A fitted model's guesses for known or invented materials:

We ran ML-r2SCAN+rVV10 on R-3m NaRhO<sub>2</sub>(0001) with an I-42d CuGaS<sub>2</sub>(110) overlayer (remark: this method failed a lab check) and found that its ideal work of separation (W<sub>sep</sub>) is 0.6 J m-2.
We ran ML-r2SCAN+rVV10 on I-42d CuInS<sub>2</sub>(101) with a Fm-3m MgSe(100) overlayer (remark: this method failed a lab check) and found that its ideal work of separation (W<sub>sep</sub>) is 0.5 J m-2.
We ran ML-r2SCAN+rVV10 on Fm-3m Pt(111) on Fm-3m Au(110) (remark: this method failed a lab check) and found that its ideal work of separation (W<sub>sep</sub>) is 3.1 J m-2.
When Pm-3m TmMg(110) with an Im-3m Fe(111) overlayer is calculated with ML-r2SCAN+rVV10 (remark: this method failed a lab check), the ideal work of separation (W<sub>sep</sub>) is 3.1 J m-2.
We ran ML-r2SCAN+rVV10 on Pm-3m HoMg(110) with a P6<sub>3</sub>mc GaN(10-10) overlayer (remark: this method failed a lab check) and found that its ideal work of separation (W<sub>sep</sub>) is 2.9 J m-2.
We ran ML-r2SCAN+rVV10 on Pm-3m YB<sub>6</sub>(110) with a Fm-3m Al(100) overlayer, coincidence cell 4 (remark: this method failed a lab check) and found that its ideal work of separation (W<sub>sep</sub>) is 2.2 J m-2.
When Pm-3n V<sub>3</sub>Ge(111) with a P-3m1 SrMg<sub>2</sub>Sb<sub>2</sub>(0001) overlayer is calculated with ML-r2SCAN+rVV10 (remark: this method failed a lab check), the ideal work of separation (W<sub>sep</sub>) is 2.3 J m-2.
When Pnma GdAlO<sub>3</sub>(001) with a F-43m InSb(110) overlayer is calculated with ML-r2SCAN+rVV10 (remark: this method failed a lab check), the ideal work of separation (W<sub>sep</sub>) is 0.6 J m-2.
We ran ML-r2SCAN+rVV10 on Fm-3m Al(111) with a Fm-3m DyH<sub>2</sub>(110) overlayer (remark: this method failed a lab check) and found that its ideal work of separation (W<sub>sep</sub>) is 1.5 J m-2.
We ran ML-r2SCAN+rVV10 on Pm-3m LaPd<sub>3</sub>(100) with a Cmcm HfSi<sub>2</sub>(021) overlayer (remark: this method failed a lab check) and found that its ideal work of separation (W<sub>sep</sub>) is 3.7 J m-2.
We ran ML-r2SCAN+rVV10 on Fm-3m CaO(100) on Fm-3m AgCl(100) (remark: this method failed a lab check) and found that its ideal work of separation (W<sub>sep</sub>) is 0.8 J m-2.
When Fm-3m BaS(100) on Pnma Ni3B(001) is calculated with ML-r2SCAN+rVV10 (remark: this method failed a lab check), the ideal work of separation (W<sub>sep</sub>) is 1.6 J m-2.
When I4<sub>1</sub>/a ZrGeO<sub>4</sub>(001) with a R-3 CaSnO<sub>3</sub>(01-12) overlayer, coincidence cell 3 is calculated with ML-r2SCAN+rVV10 (remark: this method failed a lab check), the ideal work of separation (W<sub>sep</sub>) is 1.7 J m-2.
We ran ML-r2SCAN+rVV10 on P4/nmm SnO(001) on Fd-3m YPt2(100) (remark: this method failed a lab check) and found that its ideal work of separation (W<sub>sep</sub>) is 1.5 J m-2.
When I-42d AgInTe2(110) on Fm-3m SnTe(110) is calculated with ML-r2SCAN+rVV10 (remark: this method failed a lab check), the ideal work of separation (W<sub>sep</sub>) is 0.6 J m-2.
We ran ML-r2SCAN+rVV10 on P6<sub>3</sub>/mmc Ti<sub>2</sub>AlN(0001) with a Pnma TiSi(001) overlayer (remark: this method failed a lab check) and found that its ideal work of separation (W<sub>sep</sub>) is 4.0 J m-2.